Machine-learning estimates, not calculations

We ran ML-HSE06 on Al in place of one Hf atom next to substitutional Mn on the Hf sublattice in HfO2 (Pca21) and found that its binding energy (positive if they attract) (Al_Hf(-1) + Mn_Hf(-2) → Al_Hf–Mn_Hf(-3)) is -0.15 eV.
When substitutional Be on the Ce site directly beside Fe substituting for Ce in fluorite CeO2 is calculated with ML-HSE06, the binding energy (positive if they attract) (Fermi level at mid-gap) is 0.37 eV.
When a complex of Ti substituting for Zn and an extra, interstitial O atom in zinc-blende ZnS (F-43m) is calculated with ML-estimated HSE06 (remark: shallow levels aren't counted), the ε(-1/-2) referenced to the valence band edge is 2.97 eV.
We ran ML-predicted HSE06 on a complex of Cu at a B site and Y substituting for B in zinc-blende BN (remark: shallow levels aren't counted) and found that its transition level above valence band (+1/0) is 0.48 eV.
We ran ML-predicted HSE06 on the O_Si-Cl_i pair in 3C-SiC (remark: shallow levels aren't counted) and found that its 0/-1 level below the conduction band minimum is 0.22 eV.
When interstitial P in the 0 charge state in Ge (diamond-cubic) is calculated with ML-r2SCAN, the energy barrier for diffusion (excluding formation) is 0.43 eV.
When Fe_C bound to a nearest-neighbour C vacancy in charge state +1 in C (Fd-3m) (diamond-cubic) is calculated with ML-estimated r2SCAN, the rate-limiting migration barrier is 7.95 eV.
When the first-neighbour pair formed by the Be_Ti substitutional defect and Na on the Sr sublattice in tetragonal SrTiO3 (I4/mcm) is calculated with surrogate HSE06, the binding energy for E_F pinned at the host's own trapped hole's level is 0.33 eV.
We ran estimated HSE06 on the nearest-neighbour pair of an extra O atom between lattice sites and the Y_Mo substitutional defect in bulk 2H-MoS2 and found that its binding energy when E_F lies at mid-gap is 0.31 eV.
We ran estimated HSE06 on a Ni_Ga substitution beside a Na_Ga substitution in wurtzite GaN (remark: shallow levels aren't counted) and found that its E(+1/0) − E_VBM is 0.2 eV.
We ran ML-HSE06 on Hf on Mg's site next to Sn on Mg's site in rock-salt MgO and found that its binding energy, neutral complex from neutral partners is 0.82 eV.
We ran estimated HSE06 on a nearest-neighbor pair of substitutional Si on the Zn sublattice and Cl replacing an O atom in wurtzite ZnO (P63mc) and found that its binding energy with the Fermi level at the conduction band's bottom is -1.72 eV.